The following values are all machine-learning estimates of the named functional's results, rather than calculations or measurements. Some random noise has been added.

When a monovacancy with four N substituted in its first shell in germanium after capturing an interstitial Nb atom is treated with ML-estimated HSE06, the incremental binding energy (separate cluster and interstitial minus the combined complex, all neutral) is 2.5 eV.
The entry for the first-neighbour pair formed by the O interstitial and Hf on a host lattice site in germanium records the ML-estimated HSE06 binding energy (drop in energy from two distant neutral defects to one neutral pair) as 2.1 eV.
The ML-estimated r2SCAN data give the relaxed work of adhesion for the Tl(0001)-on-C40-type TaSi2(10-11) interface carrying 4.1 atoms of Mn per square nanometre (remark: not checked against measurements) as 1.4 J/m².
The ML-estimated HSE06 data give the defect-pair binding energy for one O atom in an interstitial position as a nearest neighbour of a single S atom replacing O in HfZrO4 (remark: all defects neutral) as 0.8 eV.
Based on ML-estimated r2SCAN, the relaxed work of separation (cost per unit area of detaching the film, with the impurity on the more favourable face) for an interface holding O at an areal density of 6.2 nm^-2 between Rh(111) and antifluorite-type Li2O(111) (remark: not checked against measurements) is estimated at 0.6 J/m2.
The binding energy (drop in energy from two distant neutral defects to one neutral pair) that ML-estimated HSE06 assigns to Mn substituting for Sn and a single Zn atom replacing Sn side by side in rutile SnO2 is 1.5 eV.
For the work of adhesion (energy per area to part the interface into relaxed surfaces, leaving the impurity where the energy is lower) of the Sn(100)/ε-TaN-type TaN(10-11) junction incorporating an amount of B equivalent to 1 ML (remark: this method has passed no lab check, and failed one on pairs that react), ML-estimated r2SCAN+rVV10 yields 1.4 J/m².
In the case of In2O3 (Ia-3) with a single Si atom replacing O sitting right next to one F atom in an interstitial position, the neutral-state binding energy from ML-estimated HSE06 is 2.28 eV.
ML-estimated r2SCAN puts the segregation energy (negative when the best interface site is more stable than a site inside the semiconductor) for a single As atom replacing Si where Sc5Si3 meets Si(111) (remark: an idealized interface) at -1.9 eV.
For a system consisting of TiSi(001) (FeB structure) coated with K(110), with an amount of C equivalent to 1.29 ML at the boundary (remark: this method has passed no lab check, and failed one on pairs that react), the ML-estimated r2SCAN+rVV10 interfacial work of separation (both surfaces relaxed, impurity retained by the one that binds it more strongly) is about 1.29 J/m².
The ML-estimated r2SCAN functional places the dopant segregation energy for S at an interstitial site at the Si(001) face beneath a layer of amorphous CaO (remark: an idealized interface; a learned potential made the glass) at -1.9 eV.
